Formula & Space group & System & Method & Ionization potential [eV] \\
\hline
CaB$_2$S$_4$ & P2$_1$/c & (100) face & ML-r2SCAN & 5.63 \\
Mg3Ta2O8 & C2/c & (100) surface & ML-r2SCAN & 6.41 \\
copper(II) titanate & P2$_1$/c & (100) face & ML-r2SCAN+U+rVV10 & 6.69 \\
NaB$_2$Mg$_2$AsS$_4$ & C2/m & (31$\bar{2}$) face & ML-r2SCAN & 5.05 \\